Machine-learning estimates, not calculations

We ran ML-estimated HSE06 on a nearest-neighbor pair of substitutional Mo on the Hf sublattice and F replacing an O atom in monoclinic HfO2 (remark: shallow levels aren't counted) and found that its charge transition level (+1/0) below the conduction band minimum is 1.51 eV.